# Properties predicted by machine learning for known or invented materials

crystal & symmetry & system & method & remark & (0/-1) acceptor level below the conduction band [eV] \\
\hline
K3TaTe4 & Pmn21 & C atom occupying a Te lattice site & ML-r2SCAN+rVV10 with HSE06 band edges & further charges may be stable & 0.8 \\
Sr4RhTaO8 & Cmmm & Pt atom occupying an O lattice site & ML-HSE06 hybrid DFT & further charges may be stable & 1.9 \\
TeS2 & P1 & N atom occupying a S lattice site & ML-HSE06 hybrid DFT & further charges may be stable & 1.1 \\
Mg2SnSiP4 & I-4 & P vacancy & ML-DD-RSH-CAM & further charges may be stable & 0.9 \\
Pd(NO3)2 & P21/c & Mg atom occupying a Pd lattice site & ML-r2SCAN+rVV10 with HSE06 band edges & further charges may be stable & 0.6 \\
Zn2SnSe4 & I-4 & Sm atom occupying a Zn lattice site & ML-r2SCAN+rVV10 with HSE06 band edges & further charges may be stable; 4f levels left out & 0.0 \\
MgMoN2 & P63/mmc & N monovacancy & ML-DD-RSH-CAM & further charges may be stable & 0.6 \\
ordered GaAs0.875P0.125 & F-43m & Zn atom occupying a Ga lattice site & ML-r2SCAN with HSE06 band edges & further charges may be stable & 1.5 \\
K2CeNpTe4 & P2/m & Np on the Te site & ML-r2SCAN+rVV10 with HSE06 band edges & further charges may be stable & 0.6 \\
Sr2CaP2 & Ibam & Li atom occupying a Ca lattice site & ML-HSE06 hybrid DFT & further charges may be stable & 1.6 \\
Ca3Al2N4 & P212121 & C atom occupying a N lattice site & ML-r2SCAN with HSE06 band edges & further charges may be stable & 2.1 \\
GaP & F-43m & Mn atom occupying a Ga lattice site & ML-r2SCAN with HSE06 band edges & further charges may be stable & 1.9 \\
GaS & R-3m & Cl atom occupying a S lattice site & ML-r2SCAN+rVV10 with HSE06 band edges & further charges may be stable & 0.6 \\
BaCaGaSiB2H9 & P3m1 & H monovacancy & ML-HSE06 hybrid DFT & further charges may be stable & 0.9 \\
Cu2ZnGeSe2S2 & Pmn21 & N atom occupying a Se lattice site & ML-HSE06 hybrid DFT & further charges may be stable & 1.3 \\
CdTiN2 & I-42d & Al on Ti's site & ML-HSE06 hybrid DFT & further charges may be stable & 2.2 \\
Ca2(TeO4)H2 & C2/c & N atom occupying an O lattice site & ML-r2SCAN with HSE06 band edges & further charges may be stable & 2.7 \\
Ga2AlN3 & Imm2 & C atom occupying a N lattice site & ML-r2SCAN with HSE06 band edges & further charges may be stable & 2.4 \\
Y3AlVS7 & P63 & vanadium self-interstitial & ML-r2SCAN+rVV10 with HSE06 band edges & further charges may be stable & 0.5 \\
ordered Ga0.5Al0.5P & R3m & C atom occupying a P lattice site & ML-r2SCAN with HSE06 band edges & further charges may be stable & 2.2 \\
WO2 & P63/mmc & Ru atom occupying a W lattice site & ML-HSE06 hybrid DFT & further charges may be stable & 1.1 \\
C18H32MnS6O8 & C2 & Cl atom occupying an O lattice site & ML-HSE06 hybrid DFT & further charges may be stable & 1.3 \\
P2Te2O & R-3m & O on the P site & ML-r2SCAN+rVV10 with HSE06 band edges & further charges may be stable & 0.6 \\
C15H17NO2 & P-1 & O self-interstitial & ML-HSE06 hybrid DFT & further charges may be stable & 1.3 \\